Estimated by a model fitted to DFT

P63/mmc Ti(0001) on Pm-3m FeCo(110) by ML-r2SCAN+rVV10 → work of separation 5.42 J/m²
VIr3(100) (Pm-3m)/Ti2O(0001) (P-3m1) stack by ML-r2SCAN+rVV10 → work of separation 6.79 J/m²
Ta3B2(100) (P4/mbm)/MgAu(110) (Pm-3m) stack by ML-r2SCAN+rVV10 → work of separation 2.74 J/m²
Cu2ZnSnS4(100) (I-4)/InPO4(011) (Cmcm) stack by ML-r2SCAN+rVV10 → work of separation 1.13 J/m²
La10Si8O3(10-10) (P6/mmm)/WS2(0001) (P63/mmc) stack by ML-r2SCAN+rVV10 (remark: this method failed a lab check: work of separation) → work of separation 0.86 J/m²
I41md NbAs(101) on Fd-3m NdMg2(110) by ML-r2SCAN+rVV10 → work of separation 2.61 J/m²
Cmcm Y3Ge4(001) on Fm-3m Ag(111) by ML-r2SCAN+rVV10 → work of separation 1.7 J/m²
Ag(111) on SrSnO3(001) (orthorhombic perovskite structure) by ML-r2SCAN+rVV10 (remark: this method failed a lab check: a work of adhesion's change between two substrates) → work of separation 1.05 J/m²
P6/mmm YSi2(10-11) on Im-3m Ta(110) by ML-r2SCAN+rVV10 → work of separation 3.76 J/m²
P-4m2 Si3Ge(210) [diamond structure (310)] on P63/mmc SrAgP(10-12) by ML-r2SCAN+rVV10 → work of separation 1.6 J/m²
Nb3Au(100) (Pm-3n)/Sr3SiO(010) (Pnma) stack by ML-r2SCAN+rVV10 (remark: this method failed a lab check: work of separation) → work of separation 2.03 J/m²
MgPd(111) (Pm-3m)/Ni(100) (Fm-3m) stack by ML-r2SCAN+rVV10 → work of separation 3.21 J/m²
Pt3Si(11-1) (C2/m)/La2O2S(0001) (P-3m1) stack by ML-r2SCAN+rVV10 (remark: this method failed a lab check: work of separation) → work of separation 1.28 J/m²
TiTe2(0001) (P-3m1)/RbLuO2(10-14) (R-3m) stack by ML-r2SCAN+rVV10 (remark: this method failed a lab check: work of separation) → work of separation 0.46 J/m²
LaPb3(100) (Pm-3m)/NiMnSb(110) (F-43m) stack by ML-r2SCAN+rVV10 → work of separation 1.6 J/m²
AuZn(100) (Pm-3m)/MgAg(100) (Pm-3m) stack by ML-r2SCAN+rVV10 → work of separation 2.64 J/m²
AlB2(10-12) (P6/mmm)/AuZn(110) (Pm-3m) stack by ML-r2SCAN+rVV10 → work of separation 2.03 J/m²
Pm-3m ThRh3(100) on P-4m2 Ga2AsP(100) [zincblende (110)] by ML-r2SCAN+rVV10 (remark: this method failed a lab check: work of separation) → work of separation 4.13 J/m²
Al2O3(01-12) (R-3c)/YAlO3(001) (Pnma) stack by ML-r2SCAN+rVV10 → work of separation 1.81 J/m²
P4/nmm SrTiN2(001) on Pnma Ca2Si(001) by ML-r2SCAN+rVV10 → work of separation 0.94 J/m²
VRh3(100) (Pm-3m)/CuAlTe2(103) (I-42d) stack by ML-r2SCAN+rVV10 (remark: this method failed a lab check: work of separation) → work of separation 2.76 J/m²
I41/amd MoB(001) on F-43m BeSe(100) by ML-r2SCAN+rVV10 (remark: this method failed a lab check: work of separation) → work of separation 1.3 J/m²
V(100) (Im-3m)/Sb2Te2Se(0001) (R-3m) stack by ML-r2SCAN+rVV10 (remark: this method failed a lab check: work of separation) → work of separation 2.43 J/m²
Fm-3m Pt(100) on P-3m1 MgCl2(0001) by ML-r2SCAN+rVV10 (remark: this method failed a lab check: work of separation) → work of separation 0.32 J/m²
Au(100) (Fm-3m)/InP(110) (F-43m) stack by ML-r2SCAN+rVV10 (remark: this method failed a lab check: work of separation) → work of separation 1.52 J/m²
P4/mmm TiAl(001) on Fd-3m La2Sn2O7(100) by ML-r2SCAN+rVV10 (remark: this method failed a lab check: work of separation) → work of separation 2.51 J/m²
Au(111) (Fm-3m)/Ag(110) (Fm-3m) stack by ML-r2SCAN+rVV10 → work of separation 2.15 J/m²
P4/mmm FePt(001) on R-3m PdCoO2(0001) by ML-r2SCAN+rVV10 → work of separation 4.75 J/m²
RuAs2(101) (Pnnm)/CuCrO2(1-102) (R-3m) stack by ML-r2SCAN+rVV10 → work of separation 1.31 J/m²
ThNi2(10-10) (P6/mmm)/Ho(10-10) (P63/mmc) stack by ML-r2SCAN+rVV10 → work of separation 3.99 J/m²
TmAu(100) (Pm-3m)/Co(0001) (P63/mmc) stack by ML-r2SCAN+rVV10 → work of separation 3.46 J/m²
PdCu3(110) (Pm-3m)/RbCaF3(110) (Pm-3m) stack by ML-r2SCAN+rVV10 (remark: this method failed a lab check: work of separation) → work of separation 0.73 J/m²